Estimated by a model fitted to DFT

When Pm-3m ZrRu(111) on P-3m1 Rb2PtC2(11-20) is calculated with ML-r2SCAN+rVV10 (remark: this method failed a lab check: work of separation), the work of separation W_sep is 1.41 J m⁻².